Approximate values from a learned model for real and hypothetical materials (not calculations).

Within ML-r2SCAN+rVV10, Na3(TeO3)(OH) (P21/m) is found to have a rigidity modulus of 20.0 GPa.
Within ML-r2SCAN, Si$_{4}$Sn$_{2}$Ir$_{4}$Au (I$\bar{4}$2m, #121) is found to have a rigidity modulus of 81 GPa.
Within ML-r2SCAN, Cs$_{3}$Tl$_{2}$I$_{7}$ (P$\bar{6}$2m, #189) is found to have a rigidity modulus of 3.87 GPa.
Within ML-r2SCAN, Ba10Tb12Mg4Ta11N (R32) is found to have a rigidity modulus of 15.3 GPa.
Within ML-r2SCAN, Sc$_{4}$Mg$_{3}$Pt (P4/mmm, #123) is found to have a rigidity modulus of 31.3 GPa.
Mg$_{4}$Al$_{4}$SnPd$_{4}$Ru (P1, #1) was studied in ML-r2SCAN, where its rigidity modulus equals 47.1 GPa.
Within ML-r2SCAN, Mg$_{3}$ZnCo$_{4}$SiGe$_{3}$ (Pm, #6) is found to have a rigidity modulus of 60 GPa.
Within ML-r2SCAN+rVV10, Pt$_{3}$ScO$_{8}$ (R$\bar{3}$m, #166) is found to have a rigidity modulus of 39.4 GPa.